In0.8125Ga0.1875As0.0625P0.9375/Al0.4375Ga0.5625As0.4375Sb0.5625 on GaSb(110); ML-HSE06 + spin-orbit coupling (remark: this method failed a lab check); valence-band edge of In0.8125Ga0.1875As0.0625P0.9375 above that of Al0.4375Ga0.5625As0.4375Sb0.5625 -0.5 eV
Ge0.90625Si0.09375/Ge0.28125Si0.71875 interface on a (110) Si0.75Ge0.25 substrate; ML-HSE06 + spin-orbit coupling (remark: this method failed a lab check); valence-band edge of Si0.09375Ge0.90625 above that of Si0.71875Ge0.28125 0.7 eV
zinc selenide/Al0.375Ga0.625As0.5P0.5 interface on a (001) Si0.65625Ge0.21875Sn0.125 substrate; ML-HSE06 + spin-orbit coupling (remark: this method failed a lab check); valence-band edge of ZnSe above that of Al0.375Ga0.625As0.5P0.5 -0.6 eV
zinc selenide/Si0.0625Ge0.90625Sn0.03125 interface on a (001) Al0.625Ga0.375As substrate; ML-HSE06 + spin-orbit coupling (remark: this method failed a lab check); valence-band edge of ZnSe above that of Si0.0625Ge0.90625Sn0.03125 -1.5 eV